Neural-network predictions for real and hypothetical materials (not calculations).

Q: What does ML-r2SCAN+rVV10 give for AgMg(110) in contact with VN(110) (remark: this method failed a lab check)?
A: The work of separation is 2.32 J/m².

Q: What does ML-r2SCAN+rVV10 give for Ca(111) in contact with ZrO2-terminated BaZrO3(001) (remark: this method failed a lab check)?
A: The work of separation is 1.27 J/m².

Task: estimate the ML-r2SCAN+rVV10 result for Pb(001) on BiOCl(001) (matlockite structure) (remark: this method failed a lab check).
Answer: work of separation 0.27 J/m²

Task: estimate the ML-r2SCAN+rVV10 result for Pd(001) in contact with LaB6(111) (remark: this method failed a lab check).
Answer: work of separation 3.21 J/m²

Q: What does ML-r2SCAN+rVV10 give for RuAl(110) in contact with Ta-terminated tungsten carbide-structured TaN(0001) (remark: this method failed a lab check)?
A: The work of separation is 5.55 J/m².

Q: What does ML-r2SCAN+rVV10 give for Cu3Au(111) on Si2N2O(110) (sinoite structure) (remark: this method failed a lab check)?
A: The work of separation is 1.55 J/m².

Q: What does ML-r2SCAN+rVV10 give for RuAl(110) on Si-ended W5Si3(110) (W5Si3 structure) (remark: this method failed a lab check)?
A: The work of separation is 3.87 J/m².

Q: What does ML-r2SCAN+rVV10 give for Ag(001) in contact with ZrO2-terminated BaZrO3(001) (remark: this method failed a lab check)?
A: The work of separation is 0.88 J/m².